orthorhombic selenium trioxide (SeO3) (space group Pnma, orthorhombic), substitutional Fe impurity at the Se site (Fe_Se) | ML-hybrid DFT (HSE06) (remark: further charges may be stable) | transition level above valence band (0/-1) 1.56 eV
orthorhombic Zn2BeTe3 (space group Fdd2, orthorhombic), substitutional Li impurity at the Zn site (Li_Zn) | ML-r2SCAN with HSE06 band edges (remark: further charges may be stable) | transition level above valence band (0/-1) 0.06 eV
monoclinic hafnia (HfO2) (space group P21/c, monoclinic), substitutional Y impurity at the Hf site (Y_Hf) | ML-r2SCAN with HSE06 band edges (remark: further charges may be stable) | transition level above valence band (0/-1) 0.66 eV
rhombohedral Li2PO3F (space group R-3, rhombohedral), Li vacancy (V_Li) | ML-DD-RSH-CAM (remark: further charges may be stable) | transition level above valence band (0/-1) 3.46 eV
tetragonal aluminium arsenate (AlAsO4) (space group I41md, tetragonal), interstitial As (As_i) | ML-hybrid DFT (HSE06) (remark: further charges may be stable) | transition level above valence band (0/-1) 3.28 eV
monoclinic Ti2Ir2BiAs (space group Pm, monoclinic), substitutional C impurity at the As site (C_As) | ML-r2SCAN with HSE06 band edges (remark: further charges may be stable) | transition level above valence band (0/-1) 0.22 eV
monoclinic GeSi2O6 (space group C2/c, monoclinic), substitutional P impurity at the Ge site (P_Ge) | ML-hybrid DFT (HSE06) (remark: further charges may be stable) | transition level above valence band (0/-1) 5.34 eV
hexagonal yttrium scandate (YScO3) (space group P63cm, hexagonal), substitutional Fe impurity at the Sc site (Fe_Sc) | ML-r2SCAN with HSE06 band edges (remark: further charges may be stable) | transition level above valence band (0/-1) 3.31 eV
rhombohedral ordered Ga0.5Al0.5F3 (space group R-3, rhombohedral), substitutional S impurity at the F site (S_F) | ML-r2SCAN with HSE06 band edges (remark: further charges may be stable) | transition level above valence band (0/-1) 6.14 eV
MgZrN2 (space group I41/amd), Nb on Zr's site | ML-hybrid DFT (HSE06) (remark: further charges may be stable) | transition level above valence band (0/-1) 1.94 eV
hexagonal silicon pyrophosphate (SiP2O7) (space group P63/m, hexagonal), substitutional In impurity at the Si site (In_Si) | ML-r2SCAN with HSE06 band edges (remark: further charges may be stable) | transition level above valence band (0/-1) 1.82 eV
BaSi4O9 (space group P321), O vacancy | ML-DD-RSH-CAM (remark: further charges may be stable) | transition level above valence band (0/-1) 7.68 eV
Sm2O3 (space group Pc), Mg on Sm's site | ML-DD-RSH-CAM (remark: further charges may be stable; 4f levels left out) | transition level above valence band (0/-1) 1.82 eV
ErMoO4Cl (space group C2/m), O vacancy | ML-hybrid DFT (HSE06) (remark: further charges may be stable; 4f levels left out) | transition level above valence band (0/-1) 3.80 eV
Sr2Si (space group Pnma), Al on Si's site | ML-r2SCAN with HSE06 band edges (remark: further charges may be stable) | transition level above valence band (0/-1) 0.54 eV
monoclinic Y2ScSbO6 (space group P21/c, monoclinic), substitutional Mn impurity at the Sc site (Mn_Sc) | ML-hybrid DFT (HSE06) (remark: further charges may be stable) | transition level above valence band (0/-1) 1.34 eV